Estimated by a model fitted to DFT

1. barium carbonate (100) with a zinc cyanamide (100) overlayer: surrogate r2SCAN+rVV10 work of separation 0.82 J/m2